Estimates, from a fitted model

For each compound: ML-estimated formation enthalpy [eV per atom]; ML-estimated Debye temperature [kelvins]
Na9HgW3C2N11 is -0.46 285
PbTa2 is 0.07 204
CuSn4Se6S3 is -0.41 199
CoOBr is -0.91 220
SrBe$_{2}$Ga$_{2}$O$_{6}$ (Fddd) is -2.74 495
Sr$_{2}$AlH$_{7}$ is -0.45 454
MgCo3Se (Pm-3m) is -0.31 343
ordered Ba$_{0.5}$Ca$_{0.5}$O is -3.05 391
CaIn3 is -0.41 199
Ag$_{3}$SbSe$_{3}$ (Pnma) is -0.18 117
V$_{4}$Tl is 0.05 343
V$_{3}$N$_{7}$ is -0.48 669
Cd$_{2}$PHO$_{5}$ is -1.86 332
RbInAg$_{2}$I$_{6}$ is -0.73 100
Eu$_{4}$Ge$_{2}$S$_{10}$Pt is -1.46 247
LaPt$_{4}$P$_{6}$ is -0.91 362